Machine-learning estimates, not calculations

In2O3 in Ia-3, C in interstitial configuration in the -2 charge state, bixbyite
functional: surrogate HSE06
long-range migration barrier: 2.05 eV

LaAlO3, interstitially diffusing Sb [-1], rhombohedral
functional: surrogate r2SCAN
energy barrier for diffusion (excluding formation): 0.98 eV

YOF in R-3m, interstitial Ti atom in the +4 charge state, rhombohedral
functional: ML-predicted r2SCAN
long-range migration barrier: 2.21 eV

fcc Au, Cu_Au-V_Au pair
functional: ML-estimated r2SCAN
activation energy for migration: 0.66 eV

InGaAs2, 0 state of Mo(i), ordered zinc-blende
functional: ML-predicted HSE06
migration barrier: 0.77 eV

bulk 2H-WS2, diffusing Si interstitials, q = +2
functional: ML-predicted r2SCAN
migration energy: 1.15 eV

zinc-blende ZnSe, substitutional As on the Se sublattice diffusing with a Se vacancy in charge state 0
functional: ML-predicted r2SCAN
rate-limiting migration barrier: 2 eV

zinc-blende GaAs, Nb_i with charge 0
functional: ML-estimated r2SCAN
migration enthalpy: 1.6 eV

SrTiO3, 0 state of Ni atom at an interstitial site, tetragonal
functional: ML-predicted HSE06
hopping barrier for long-range diffusion: 1.05 eV

zinc-blende InP, Lu_In–V_In complex with charge -3
functional: ML-predicted r2SCAN
diffusion barrier: 1.73 eV

C54 TiSi2, substitutional As on the Ti sublattice diffusing with a Ti vacancy
functional: surrogate r2SCAN
migration energy: 3.8 eV

rutile SnO2, N in interstitial configuration, q = -1
functional: surrogate HSE06
migration barrier: 1.7 eV

rhombohedral LiTaO3, diffusing Ni interstitials carrying total charge +1
functional: ML-predicted r2SCAN
diffusion barrier: 1.17 eV

hcp Co, B_Co–V_Co complex
functional: estimated r2SCAN
migration barrier: 0.76 eV

C in Fd-3m, Zn in interstitial configuration carrying total charge 0, diamond-cubic
functional: ML-predicted r2SCAN
migration enthalpy: 2.64 eV

CaF2 in Fm-3m, +2 state of Be on interstitial sites, fluorite-type
functional: estimated r2SCAN
kinetic barrier to long-range diffusion: 0.85 eV